Surrogate-model predictions

[estimated r2SCAN+rVV10] Pnma YScO3(110) with a P63/mmc Sr(0001) overlayer (remark: this method failed a lab check: work of separation): work of separation = 1.2 J/m²
[estimated r2SCAN+rVV10] Fd-3m LuRh2(110) with a Fd-3m LiGa(100) overlayer: work of separation = 3.1 J/m²
[estimated r2SCAN+rVV10] Ibam Ti6Ge5(010) on F-43m SiC(110) (remark: this method failed a lab check: work of separation): work of separation = 2.9 J/m²
[estimated r2SCAN+rVV10] Pnma ZrGe(110) with a Fm-3m Pd(111) overlayer: work of separation = 3.6 J/m²
[estimated r2SCAN+rVV10] Pmn21 AgCd2GaS4(100) with a P-3m1 SiTe2(10-10) overlayer (remark: this method failed a lab check: work of separation): work of separation = 0.3 J/m²
[estimated r2SCAN+rVV10] Pm-3m RbHgF3(110) on F-43m CdSe(110): work of separation = 0.9 J/m²
[estimated r2SCAN+rVV10] I-42d ZnSnSb2(100) with a P42/mnm FeGa3(001) overlayer: work of separation = 1.7 J/m²
[estimated r2SCAN+rVV10] Pm-3m NiAl(110) on R-3c AlF3(01-12) (remark: this method failed a lab check: work of separation): work of separation = 0.4 J/m²